# Predictions of a model fitted to DFT (not calculations)

ML-r2SCAN meta-GGA run on orthorhombic AcW3CN3 in Pbam finished: A^U = 0.164
ML-r2SCAN meta-GGA run on orthorhombic Sr2Si3Pt6Rh3 in Fmm2 finished: imaginary part of the interband dielectric function at 3 eV = 11.8
ML-HSE06 hybrid DFT run on monoclinic AcY2Fe3P6O24 in P2_1/m finished: estimated direct band gap with SOC = 3.79 eV
ML-r²SCAN+U run on hexagonal CeZr12O19 in P6_3/mmc finished: magnetization M = 0.003 μB per atom